Neural-network predictions for materials that may not exist:

* Ge3Te2 (P-3m1): ML-r2SCAN+rVV10 magnetization M 0.000 Bohr magnetons per atom